Estimates, from a fitted model

Columns: ML-estimated thermal expansion coefficient α [10⁻⁶/K]; ML-estimated formation enthalpy [eV/atom]; ML-estimated melting point [K]; ML-estimated highest Γ-point phonon frequency [wavenumbers]
MgCrCoO₄ (magnesium chromium cobalt oxide), 8.6 -2.24 1800 710
Rb₁.₉₆K₀.₀₄O₂ (rubidium potassium oxide), 29.2 -1.24 870 780
Dy₀.₄Er₀.₆ intermetallic, 11.0 -0.08 1600 130
KHfInBC, 10.3 -0.44 1700 870
La₃Si₄Ni₉, 12.0 -0.65 1500 340
Ir₀.₉₇Rh₀.₀₃Mg₂ intermetallic, 13.5 -0.36 1300 330
YSnPO₅, 9.0 -2.80 1400 1000
La₈Cd₂Ge₇ (lanthanum cadmium germanide), 13.1 -0.85 1700 190
PrNi8.92Cu0.08Si4, 12.0 -0.56 1600 410
B₂HfSe₅ (Cmcm), 13.1 -0.70 1200 740
Sc₃MnF₁₁ (scandium manganese fluoride), 5.2 -3.96 1400 610
Fe₂O₂(IrO₃), 7.4 -1.36 1600 730
KIn₅S₈ (potassium indium sulfide), 14.5 -0.87 1200 350
Zn₂F (zinc fluoride) (P3̄m1), 22.7 -1.16 790 300
Co₈Ni₃Ge₂O₁₈, 10.3 -1.47 1800 720
Sr3Tb4O9, 9.6 -3.56 2400 640